Please note that all values here are machine-learned estimates of the indicated method's results, not actual calculations or measurements. Some random noise has been added.

Method: surrogate HSE06; property: defect binding energy (pair and separate parts all uncharged, positive means bound); structure: the 1NN complex of substitutional Co on the Ge site with the P-on-Ge substitution in SiGe, ordered as zinc blende (the real alloy is random); value: 1.7 eV.
Question: For a vacancy whose nearest neighbours include three In and one C in Ge, what is the vacancy-dopant cluster binding energy (amount by which the neutral cluster lies below all its isolated neutral parts) in surrogate HSE06? Answer: about 3.1 eV.
The surrogate HSE06 data give the binding energy (energy released when two neutral defects form a neutral pair) for SiGe (F-43m) containing one Co atom in an interstitial position and an interstitial Nb atom as nearest neighbours as about 1.3 eV.
For SiGe with Br at a site normally held by Si sitting right next to C at an interstitial site, the pair stabilization energy (energy saved by combining two neutral defects into a neutral complex) expected from surrogate HSE06 is 1.71 eV.
With exchange and correlation described by surrogate HSE06, the pair binding energy (neutral charge states, negative if unbound) for substitutional W on the Si site adjacent to Mn substituting for Si in Si (Fd-3m) is about 1.6 eV.
The surrogate HSE06 data give the neutral-pair binding energy (positive when the pair is more stable than its separate neutral parts) for an extra vanadium atom between lattice sites with N substituting for Si as its nearest neighbour in silicon as about 2.4 eV.
Result for the first-neighbour pair formed by Al at a site normally held by Ge and the Be_Ge substitutional defect in germanium (remark: all defects neutral), surrogate HSE06 level, defect-defect binding energy: about 0.15 eV.
